Surrogate-model predictions

- Cu2O [Pn-3m], As on Cu's site next to interstitial Cl: surrogate HSE06 binding energy ((As_Cu–Cl_i)^• formed from As_Cu^• + Cl_i^×, positive if bound) 1.12 eV
- alpha-quartz silica [P3221], complex of an interstitial vanadium atom and an interstitial N atom: estimated HSE06 binding energy ((N_i–vanadium_i)′ formed from N_i′ + vanadium_i^×, positive if bound) 1.03 eV